Neural-network predictions for possibly hypothetical materials (not first-principles results)

With ML-r2SCAN+rVV10, we obtain for Pb(001) in contact with CaF2(110) (remark: this method failed a lab check) a W_sep of 0.30 J/m^2.
With ML-r2SCAN+rVV10, we obtain for NiAl(110) on TaN(10−11) (ε-TaN structure) (remark: this method failed a lab check) a W_sep of 2.79 J/m^2.
Calculations on Pb(001) on ZnO(10−10) (wurtzite structure) with ML-r2SCAN+rVV10 (remark: this method failed a lab check) yield a W_sep of 0.74 J/m^2.
With ML-r2SCAN+rVV10, we obtain for Sr(111) in contact with Ti-terminated Ti2SC(0001) (remark: this method failed a lab check) a W_sep of 2.00 J/m^2.
With ML-r2SCAN+rVV10, we obtain for Cu3Au(111) in contact with tetragonal zirconia-structured ZrO2(001) (remark: this method failed a lab check) a W_sep of 0.81 J/m^2.
Calculations on W(110) in contact with SrMoO4(112) with ML-r2SCAN+rVV10 (remark: this method failed a lab check) yield a W_sep of 1.35 J/m^2.
With ML-r2SCAN+rVV10, we obtain for Bi(0001) in contact with N-terminated Ta2N(−12−11) (remark: this method failed a lab check) a W_sep of 1.25 J/m^2.
With ML-r2SCAN+rVV10, we obtain for Ca(111) on Zr-ended ZrB2(0001) (aluminium diboride structure) (remark: this method failed a lab check) a W_sep of 2.04 J/m^2.
With ML-r2SCAN+rVV10, we obtain for Rh(001) in contact with LaAlO3(10−14) (remark: this method failed a lab check) a W_sep of 1.72 J/m^2.
Calculations on W(110) in contact with C49-structured TiSi2(010) with ML-r2SCAN+rVV10 (remark: this method failed a lab check) yield a W_sep of 4.47 J/m^2.
With ML-r2SCAN+rVV10, we obtain for Mg(0001) in contact with rock salt-structured TaN(001) (remark: this method failed a lab check) a W_sep of 1.56 J/m^2.
With ML-r2SCAN+rVV10, we obtain for CoAl(110) on Ti-ended Ti3SiC2(0001) (312 MAX structure) (remark: this method failed a lab check) a W_sep of 4.65 J/m^2.